Crystal & Symmetry & Method & Saturation magnetic polarisation J$_s$ [T] \\
\hline
Sr$_2$V$_5$O$_9$ & P4/mmm, tetragonal & ML-DFT-r2SCAN & 0.00 \\
Cu$_8$Ni$_2$PdSe$_9$ & P4/mmm, tetragonal & ML-DFT-r2SCAN & 0.02 \\
Y3IrGa3 & C2/m & ML-DFT-r2SCAN & 0.04 \\
La5Co3 & C2/m & ML-DFT-r2SCAN & 0.01 \\